Estimated by a model fitted to DFT

## La2O3 (space group P-3m1), Sc migration by the interstitial mechanism, hexagonal, charge +3
ML-predicted r²SCAN results
migration barrier: 1.4 eV

## cadmium telluride (CdTe) (space group F-43m), interstitial Sc (Sc_i) diffusion, zinc-blende, charge state +1
ML-predicted r²SCAN results
migration barrier: 0.92 eV

## ZnO (space group P63mc), F migration by the interstitial mechanism, wurtzite, charge +1
ML-predicted r²SCAN results
migration barrier: 1.23 eV

## SiC (space group F-43m), Bi migration by the vacancy mechanism, 3C, on C's site, paired with a vacancy of C, charge +1
estimated r²SCAN results
migration barrier: 6.46 eV

## silicon (Si) (space group Fd-3m), interstitial Br (Br_i) diffusion, diamond-cubic, charge state -1
ML-estimated r²SCAN results
migration barrier: 1.07 eV

## tantalum metal (Ta) (space group Im-3m), P–vacancy pair moving on the Ta sublattice, bcc
estimated r²SCAN results
migration barrier: 1.23 eV

## IGZO (InGaZnO4) (space group P2/m), interstitial P (P_i) diffusion, ordered crystalline, charge state +1
ML-predicted HSE06 results
migration barrier: 1.14 eV

## stannous oxide (SnO) (space group P4/nmm), interstitial Si (Si_i) diffusion, tetragonal, charge state +2
ML-predicted r²SCAN results
migration barrier: 1.04 eV